## rhombohedral K<sub>2</sub>Ca(SeO<sub>3</sub>)<sub>2</sub> [No. 166]
ML-r2SCAN shifted to the HSE06 gap results
birefringence at 589 nm: 0.166

## Nd6Ta2Cu2Se7S7 [P63]
ML-r2SCAN+rVV10 shifted to the HSE06 gap results
birefringence at 589 nm: 0.27

## monoclinic Ba<sub>2</sub>FeAsO<sub>6</sub> [No. 12]
ML-r2SCAN+U shifted to the HSE06 gap results
birefringence at 589 nm: 0.055

## triclinic SrAgP<sub>3</sub>O<sub>9</sub> [No. 2]
ML-r2SCAN shifted to the HSE06 gap results
birefringence at 589 nm: 0.027

## trigonal HgBOsO<sub>6</sub> [No. 149]
ML-r2SCAN+U shifted to the HSE06 gap results
birefringence at 589 nm: 0.76

## tetragonal Ca(PF<sub>6</sub>)<sub>2</sub> [No. 115]
ML-r2SCAN+rVV10 shifted to the HSE06 gap results
birefringence at 589 nm: 0.0031

## Rb3Ca2MgAl2Cl17 [C2]
ML-r2SCAN+rVV10 shifted to the HSE06 gap results
birefringence at 589 nm: 0.070

## triclinic Fe<sub>5</sub>(SeO<sub>3</sub>)<sub>6</sub>Cl<sub>2</sub> [No. 1]
ML-r2SCAN+U+rVV10 shifted to the HSE06 gap results
birefringence at 589 nm: 0.180